Rough figures, taken from calculations and perturbed at random.

The value we adopt for the approximate r2SCAN lowest site segregation energy ΔE_seg of nickel in ruthenium at 700 K is -0.94 eV.
Applied to selenium in titanium at 900 K, approximate r2SCAN gives the lowest site segregation energy ΔE_seg as -0.68 eV.
The lowest site segregation energy ΔE_seg for magnesium in platinum at 500 K, according to approximate r2SCAN, is -0.12 eV.
Result for tellurium in nickel at 800 K, approximate r2SCAN level, lowest site segregation energy ΔE_seg: -1.0 eV.
Approximate r2SCAN predicts the lowest site segregation energy ΔE_seg for zinc in molybdenum at 500 K to be about -0.6 eV.
In the case of Sn in hcp Co at 700 K, the lowest site segregation energy ΔE_seg from approximate r2SCAN is about -0.6 eV.
Based on approximate r2SCAN, the lowest site segregation energy ΔE_seg for sulfur in tantalum at 450 K is estimated at about -3.8 eV.
